Task: estimate the ML-r2SCAN meta-GGA result for Pt3TiW12 (Pmmm, no. 47).
Answer: E_coh per atom 7.44 eV atom⁻¹

Task: estimate the ML-r2SCAN meta-GGA result for Ga3Ir4AgY2 (P-4m2, no. 115).
Answer: E_coh per atom 5.45 eV atom⁻¹

Q: What does ML-r2SCAN+rVV10 give for Pt2LuB (P6222, no. 180)?
A: The E_coh per atom is 6.82 eV atom⁻¹.

Q: What does ML-r2SCAN+rVV10 give for FrAlN4H8 (P4/n, no. 85)?
A: The E_coh per atom is 3.62 eV atom⁻¹.

Task: estimate the ML-r2SCAN meta-GGA result for InRhY (Pbam, no. 55).
Answer: E_coh per atom 4.82 eV atom⁻¹

Q: What does ML-r2SCAN meta-GGA give for La2Co4As2Se (C2/m)?
A: The E_coh per atom is 4.59 eV atom⁻¹.

Task: estimate the ML-r2SCAN meta-GGA result for Mg2Ce2S (P4/mbm, no. 127).
Answer: E_coh per atom 3.74 eV atom⁻¹

Q: What does ML-r2SCAN meta-GGA give for CrSb2O8 (P21)?
A: The E_coh per atom is 4.30 eV atom⁻¹.

Q: What does ML-r2SCAN meta-GGA give for Nb6La3Li2C2N6 (Pm, no. 6)?
A: The E_coh per atom is 6.33 eV atom⁻¹.

Task: estimate the ML-r2SCAN+rVV10 result for MnSrLi2Cl8 (Cmmm, no. 65).
Answer: E_coh per atom 3.44 eV atom⁻¹

Q: What does ML-r2SCAN+rVV10 give for La2C3N6 (R-3c, no. 167)?
A: The E_coh per atom is 6.33 eV atom⁻¹.

Task: estimate the ML-r2SCAN+rVV10 result for AuGaBi3 (Ima2).
Answer: E_coh per atom 2.84 eV atom⁻¹

Task: estimate the ML-r2SCAN meta-GGA result for RuIn6Si2O8 (Fm-3m, no. 225).
Answer: E_coh per atom 4.94 eV atom⁻¹

Task: estimate the ML-r2SCAN+rVV10 result for Bi2PtRh (P-3m1, no. 164).
Answer: E_coh per atom 4.45 eV atom⁻¹

Q: What does ML-r2SCAN meta-GGA give for InTi6Si (P-6m2, no. 187)?
A: The E_coh per atom is 4.74 eV atom⁻¹.

Task: estimate the ML-r2SCAN+rVV10 result for Th3CO4 (P21/m, no. 11).
Answer: E_coh per atom 7.92 eV atom⁻¹

Q: What does ML-r2SCAN meta-GGA give for AlTiCa2N (P4/mmm, no. 123)?
A: The E_coh per atom is 4.21 eV atom⁻¹.

Q: What does ML-r2SCAN meta-GGA give for Al4CuAs3TeSe (Imm2, no. 44)?
A: The E_coh per atom is 3.77 eV atom⁻¹.

Q: What does ML-r2SCAN meta-GGA give for SnRuSc4 (C2/c, no. 15)?
A: The E_coh per atom is 4.80 eV atom⁻¹.

Task: estimate the ML-r2SCAN meta-GGA result for Rh11Ir2AgCu (P4/mmm, no. 123).
Answer: E_coh per atom 5.32 eV atom⁻¹

Q: What does ML-r2SCAN meta-GGA give for Cd2CoH6 (P42/mnm)?
A: The E_coh per atom is 2.18 eV atom⁻¹.

Q: What does ML-r2SCAN meta-GGA give for Pd18Ag4CoTa (P4/m, no. 83)?
A: The E_coh per atom is 4.23 eV atom⁻¹.

Q: What does ML-r2SCAN meta-GGA give for Zr2Hf3Ho2S10 (R3c, no. 161)?
A: The E_coh per atom is 5.97 eV atom⁻¹.

Task: estimate the ML-r2SCAN+rVV10 result for MnYTe4 (P4/nmm, no. 129).
Answer: E_coh per atom 3.79 eV atom⁻¹